## Sc2 Se2 Te1 [Immm]
ML-r2SCAN meta-GGA results
birefringence δ: 0.402

## Cu1 H6 O14 Pb4 Te2 [P-1]
ML-r²SCAN and HSE06 results
birefringence δ: 0.072

## As1 Li1 Rb2 S3 Se1 [Pmn2₁]
ML-r²SCAN, of the electrons alone, at long wavelengths results
birefringence δ: 0.061

## As1 Li1 O6 U1 [P-1]
ML-r2SCAN meta-GGA results
birefringence δ: 0.118

## K1 P1 [P2₁/c]
ML-r2SCAN meta-GGA results
birefringence δ: 0.534

## LuTiO3Br [C2/m]
ML-HSE06 hybrid DFT results
birefringence δ: 0.102

## Co3Rh2Ge3O12 [Ia-3d]
ML-HSE06 hybrid DFT results
birefringence δ: 0.000

## O6 Sb1 V1 Zr1 [Pbcn]
ML-HSE06, on the structure from r²SCAN+U, of the electrons alone, at long wavelengths results
birefringence δ: 0.087